These calculated values have been blurred a little, so none is exact.

At the approximate r²SCAN+rVV10 with HSE06 band edges level, the electron barrier from the lower sheet into the upper for LaOBr on GeI2 is 1.2 eV.
Question: For the cadmium sulfide (100) (F4̄3m)/alumina(100) (C2/m) interface, what is the conduction offset (film less substrate) in approximate r²SCAN+rVV10 with HSE06 band edges? Answer: about -2.04 eV.
For Sn for Si in plane 4 (site 1, with 4 Si as neighbours) at a contact of amorphous Zr0.50Si0.50 on Si, sample 2, the approximate HSE06 + spin-orbit coupling segregation energy from the bulk is 0.3 eV.
Estimated hole barrier for α-FeSi2 on β-Ga2O3(100) (remark: this method failed its lab check) (approximate r²SCAN with HSE06 band edges): 3.58 eV.
The predicted binding energy (positive if they attract) (v_B(-1) + H_i(+1) → v_B–H_i(0)) for a vacancy of B next to interstitial H in h-BN (P63/mmc) (remark: v_B can rearrange into a lower defect), using approximate PBE0, is about 3.4 eV.
Going by approximate r²SCAN+rVV10 with HSE06 band edges, the valence offset (film less substrate) for the magnesium dititanate (110) (Cmcm)/GeAsSe(001) (Pnna) interface should be -1.30 eV.
With exchange and correlation described by approximate DFT (r2SCAN), the segregation energy (from the interior of Si) for substitutional P on Ge or Si sites at the Ge/Si(111) interface (1.95×10¹⁴ cm⁻²) is about 0.06 eV.
[approximate DFT (r2SCAN)] The binding energy (positive if they attract) (Al_Hf(-1) + Ta_Hf(0) → Al_Hf–Ta_Hf(-1)) for Al on Hf's site next to Ta on Hf's site in HfZrO4 (Pc, an ordered alloy) is -0.01 eV.
[approximate r²SCAN with HSE06 band edges] The electron barrier for the aluminum nitride (101̄0)/yttrium antimonide interface (remark: this method failed its lab check) is 2.7 eV.
As for scandium oxide (110) with a zirconium(0001) overlayer, the electron barrier with approximate r²SCAN+rVV10 with HSE06 band edges comes out at 1.09 eV.
With the approximate hybrid DFT (HSE06) functional, the binding energy (positive if they attract) (between neutral defects) for a pair made of substitutional Al on the B site and substitutional Al on the B site in h-BN (remark: Al_B–Al_B(0) has rearranged away from the named sites) works out to about 0.64 eV.
If approximate r²SCAN+rVV10 with HSE06 band edges is used for the zinc chloride (010) (Pna2₁)/zinc telluride (110) (F4̄3m) interface, the resulting conduction offset (film less substrate) is 1.51 eV.
